crystal	symmetry	case	theory	vacuum work function [eV]
RaRh2P4	I4/mmm	(321) facet	ML-DFT (r2SCAN)	3.63